Estimates only: a machine-learned model predicted what each named method would give, and no value below is a calculation or measurement. Some random noise has been added.

For a system consisting of a layer of Cu(001) on a substrate of TiN(001) (rock salt structure) with 2.5 Cr atoms per square nanometre sandwiched between them (remark: this method has passed no lab check, and failed one on pairs that react), the ML-estimated r2SCAN+rVV10 impurity-modified work of separation is about 2.02 J/m2.
When Al(111) bonded to MgB-ended MgB2(10-14) (aluminium diboride structure) with H at a dose of 2.9e14 cm^-2 in between (remark: not checked against measurements) is treated with ML-estimated r2SCAN, the interfacial work of separation is 1.5 J/m2.
Based on ML-estimated r2SCAN+rVV10, the interfacial work of separation for the Ir(001)/ZrO2-ended cubic perovskite-type BaZrO3(001) interface after the addition of 11.4 atoms of Al per square nanometre (remark: this method failed a lab check: a work of adhesion's change between two substrates) is estimated at 1.9 J/m2.
Going by ML-estimated r2SCAN+rVV10, the relaxed separation work for the Cu(001)-on-N-ended TaN(10-12) (tungsten carbide structure) interface carrying C at an areal density of 2.2 nm^-2 (remark: this method has passed no lab check, and failed one on pairs that react) should be 2.0 J/m².
The predicted relaxed separation work (lower of the values for leaving the impurity on the film or on the substrate) for an overlayer of Ag(111) on rock salt-type ZrN(001) with C impurities at 1.9e14 cm⁻² at the buried interface (remark: not checked against measurements), using ML-estimated r2SCAN, is 1.1 J/m2.
For NiAl(110) in contact with anti-CdI2-type Ta2C(01-11) across an interface containing H at 0.79 monolayer coverage (remark: not checked against measurements), we find the ML-estimated r2SCAN work of separation after relaxation to be about 1.7 J/m².
For the interface between Nb(110) and scheelite-type LiYF4(101) containing 4.4 atoms of B per square nanometre (remark: not checked against measurements), the relaxed work of separation (impurity left on the energetically preferred surface) at the ML-estimated r2SCAN level of theory is 0.5 J/m2.
For reference, the ML-estimated r2SCAN+rVV10 separation energy per unit area (after relaxation, impurity kept on the side that minimizes the energy) for the TiN(001)/Al-ended Ti2AlC(0001) (211 MAX structure) interface after the addition of a sheet density of 1.1e15 S atoms per cm² (remark: this method has passed no lab check, and failed one on pairs that react) is 1.13 J/m².
Note that the ML-estimated r2SCAN+rVV10 relaxed interfacial work of separation for Bi(0001) on SiO2(110) (rutile structure) with a sheet density of 4.0e14 Ti atoms per cm² trapped beneath the film (remark: this method failed a lab check: a work of adhesion's change between two substrates) is 0.9 J/m2.
Evaluating the relaxed separation energy per unit area for an interface holding S at a dose of 1.0e15 cm^-2 between Ir(111) and TiN(110) (rock salt structure) (remark: not checked against measurements) with ML-estimated r2SCAN gives 2.06 J/m2.
For the Rh(001)/monazite-type LaPO4(010) interface with an amount of S equivalent to 0.25 ML (remark: this method failed a lab check: a work of adhesion's change between two substrates), the relaxed work of separation (cost per unit area of detaching the film, with the impurity on the more favourable face) at the ML-estimated r2SCAN+rVV10 level of theory is about 0.67 J/m2.
Note on an interface holding 1.1e15 atoms/cm² of F between Cu(111) and TaN-ended TaN(11-21) (ε-TaN structure) (remark: this method has passed no lab check, and failed one on pairs that react): relaxed separation work with ML-estimated r2SCAN+rVV10 is about 0.31 J/m².
In the case of an interface holding C at an areal density of 13.0 nm^-2 between Cd(0001) and V-ended SrVO3(001) (cubic perovskite structure) (remark: not checked against measurements), the relaxed separation work (lower of the values for leaving the impurity on the film or on the substrate) from ML-estimated r2SCAN is 0.08 J/m2.
Modelling a film of Na(110) on N-ended ε-TaN-type TaN(11-21) with 7.6 Cl atoms per square nanometre at the interface (remark: this method has passed no lab check, and failed one on pairs that react) with ML-estimated r2SCAN+rVV10, one finds that the work of separation (relaxed, with the impurity staying on whichever surface gives the lower energy) is 1.55 J/m².
For the Rh(111)-on-delafossite-type PdCoO2(01-12) interface carrying 4.4 O atoms per square nanometre (remark: not checked against measurements), ML-estimated r2SCAN gives the work of separation (relaxed, with the impurity staying on whichever surface gives the lower energy) as 1.1 J/m².
The value we adopt for the ML-estimated r2SCAN relaxed work of separation (cost per unit area of detaching the film, with the impurity on the more favourable face) of an interface holding N at a dose of 8.4e14 cm^-2 between Ru(0001) and BaSO4(100) (baryte structure) (remark: not checked against measurements) is 0.14 J/m².
